Predictions of a model fitted to DFT (not simulated directly)

ML-DFT-r2SCAN run on Al2BiCa8 (No. 71) finished: ωp = 1.95 eV
ML-DFT-r2SCAN run on MgAl4HfN6 (Cm) finished: high-frequency dielectric constant ε∞ = 4.71
ML-DFT-r2SCAN run on AgHf (No. 129) finished: intrinsic resistivity at 300 K = 14.4 uOhm cm
ML-HSE06 + SOC run on interface of Ga0.4375Al0.5625As with Si, strained to Ge (001) (remark: this method failed a lab check) finished: valence band lineup (first layer measured from the second layer) = -0.22 eV
ML-DFT-r2SCAN run on LaRhSi (No. 12) finished: ωp = 2.75 eV
ML-DFT-HSE06 run on CaO8Sb2Ti (No. 12) finished: high-frequency dielectric constant ε∞ = 3.88
ML-DFT-r2SCAN run on HgO3Ti (No. 148), neutral V_Ti defect, under titanium-rich conditions finished: formation energy = 13.21 eV
ML-DFT-r2SCAN run on GeSn (No. 216), neutral V_Ge defect, under germanium-rich conditions finished: formation energy = 1.91 eV